ML estimates for known or invented materials (not calculations).

Crystal & Space group & Functional & Interband ε2 (0.75 eV) \\
\hline
Ti₄V₂Ge₃Pt₇ & P1 & ML-r2SCAN & 32 \\
SrMg₂Ga₂ & C2/m & ML-r2SCAN & 23 \\
V4GaSnC2 & P-6m2 & ML-r2SCAN & 41 \\
Ti3Rh4In & R-3m & ML-r2SCAN & 37 \\
CaS₃Al₄ & P4/mmm & ML-r2SCAN & 17 \\
Mg₃Ag₂ & P4/mbm & ML-r2SCAN & 62 \\
PdSc₆ & Cmcm & ML-r2SCAN & 40 \\
La₃Pd₃In₈ & Immm & ML-r2SCAN & 39 \\